Machine-learning estimates, not calculations

β-Ga2O3, Y occupying one Ga site with interstitial Fe as its nearest neighbour | surrogate HSE06 (remark: shallow levels aren't counted) | transition level for +2/+1 relative to the VBM 2.07 eV
bulk 2H-WS2, Be_W substitution paired with an extra, interstitial Cu atom | ML-predicted HSE06 (remark: shallow levels aren't counted) | transition level above valence band (-1/-2) 0.62 eV
SiC (P63mc), Co migration by the interstitial mechanism, 4H, charge +3 | surrogate HSE06 | kinetic barrier to long-range diffusion 3.27 eV
diamond cubic Si (Fd-3m), Au on Si's site next to interstitial Cu | surrogate HSE06 | binding energy for Au_Si(0) + Cu_i(+1) → Au_Si–Cu_i(+1) 0.5 eV
zinc-blende GaAs, Al_Ga-F_i complex | estimated HSE06 | binding energy associated with Al_Ga(0) + F_i(-1) → Al_Ga–F_i(-1) 0.23 eV
rutile GeO2 (P42/mnm), nearest-neighbor pair of a H interstitial and a Nb_Ge substitution | ML-HSE06 | E_B (neutral) 0.09 eV
ceria (CeO2) (Fm-3m), vacancy of O next to interstitial K | ML-estimated HSE06 (remark: shallow levels aren't counted) | ε(+3/+2) above the valence band maximum 2.7 eV
zinc-blende InP, Cu at an interstitial site with the F_i defect as its nearest neighbour | ML-HSE06 | neutral binding energy 1.65 eV
HfZrO4, interstitially diffusing Ta with charge +5, ordered ferroelectric | ML-predicted r2SCAN | migration barrier 2.51 eV
orthorhombic Si2N2O, nearest-neighbor pair of a vacant O site and As in place of one N atom | ML-HSE06 | binding energy (positive if they attract) (between neutral defects) 0.74 eV
monoclinic HfO2, nearest-neighbor pair of phosphorus at an oxygen site and fluorine replacing an oxygen atom | surrogate HSE06 | binding energy with the Fermi level at mid-gap 0.52 eV
wurtzite GaN, Fe at a site normally held by Ga in the first coordination shell of Mn substituting for Ga | ML-estimated HSE06 (remark: shallow levels aren't counted) | thermodynamic 0/-1 level above the valence band 1.59 eV
rhombohedral LaAlO3, diffusing H interstitials in the -1 charge state | ML-estimated r2SCAN | migration enthalpy 0.92 eV
monoclinic ZrO2, Sr on the Zr site next to a Zr atom occupying an O site | ML-HSE06 | E_B (neutral) 6.46 eV
C (Fd-3m), Te in place of one C atom beside Mg substituting for C | estimated HSE06 (remark: shallow levels aren't counted) | energy of the 0/-1 transition above the valence band top 4.41 eV
wurtzite ZnO, Mg at a Zn site next to a Be interstitial | ML-estimated HSE06 | binding energy (positive if they attract) (between neutral defects) 0.02 eV
α-quartz SiO2 (P3221), Li substituting for Si directly beside F at an interstitial site | surrogate HSE06 (remark: shallow levels aren't counted) | transition level above valence band (-2/-3) 4.84 eV
GaSb, interstitial Ge atom in the -2 charge state, zinc-blende | ML-estimated r2SCAN | activation energy for migration 0.94 eV
α-Al2O3, nearest-neighbor pair of a N_i interstitial and a Si atom occupying an O site | surrogate HSE06 (remark: shallow levels aren't counted) | transition level for +7/+5 relative to the VBM 0.21 eV
Ge-I, Zn occupying one Ge site and H at an interstitial site side by side | surrogate HSE06 | neutral-state association energy 1.77 eV
Sc2O3 (Ia-3), Sb_Sc with a neighbouring V_Sc in charge state -1, bixbyite | estimated r2SCAN | activation energy for migration 2.91 eV
hafnon, HfSiO4, F-on-O substitution as a nearest neighbour of the P_Si substitutional defect | surrogate HSE06 (remark: shallow levels aren't counted) | 0/-2 level relative to the VBM 6.06 eV
wurtzite AlN, substitutional Ba on the Al sublattice diffusing with a Al vacancy, q = -4 | ML-r2SCAN | energy barrier for diffusion (excluding formation) 3.14 eV
Si3N4 (P63/m), interstitial Ga diffusion, β-phase, charge +3 | ML-HSE06 | energy barrier for diffusion (excluding formation) 0.12 eV